Estimates, from a fitted model

For each compound: ML-estimated highest phonon frequency [cm-1]; ML-estimated volume per atom [Å^3]; ML-estimated Debye temperature [K]; ML-estimated tensile modulus [GPa]; ML-estimated isotropic shear modulus [GPa]
Ba$_2$Ca$_{0.3}$Co$_{0.7}$TeO$_6$ 750 14.0 364 128 51
Si0.62Ge0.38 480 21 491 145 61
Ho$_3$O$_7$P 1000 12.5 433 178 70
LiMnSi (I4$_1$md, no. 109) 460 14.2 459 105 43.8
F$_9$LaPdRb$_2$ 590 16.9 235 39.8 15.3
Pb2Mg0.9Ca0.1TeO6 770 12.9 344 149 60
Ba$_8$Bi$_6$Na$_3$ 150 40 148 36.2 14.8
H3Ti 1600 6.3 672 136 54
CdNa$_4$P$_2$ 340 27 272 33.6 13.5
Rb2PtI4 180 45 104 13.7 5.5
LaB2BrO4 1400 14.2 380 93 36.5
MgSrSi2 390 23 399 94 40.3
LaPRb$_2$S$_4$ 500 29 206 33.6 13.4
KTe$_2$Y 170 35 200 45.9 18.6
Na2Ba6Mn2Ir2O17 750 14.1 333 116 46.0
Cu2ZnTeO6 (P21/c) 780 11.4 379 119 43.2
AsFeHNaO$_5$ (P$\bar{1}$, no. 2) 1700 11.2 450 99 38.3
Ge$_{0.9}$Cu$_2$Sn$_{0.1}$CdS$_4$ 390 20 296 75 27.7
Br$_6$Cs$_2$InLi 240 33 142 21.5 8.5
AlBrO 850 18.4 321 66 27.1
Cl$_3$O$_6$TeY$_3$ 740 16.4 348 99 38.3
Mg2As0.41P1.59O7 1200 11.1 651 156 62
S$_{0.95}$O$_{0.05}$ 740 26 183 15.0 5.8
Sr1.88Ca0.12TaFeO6 (P21/c) 820 12.6 473 213 85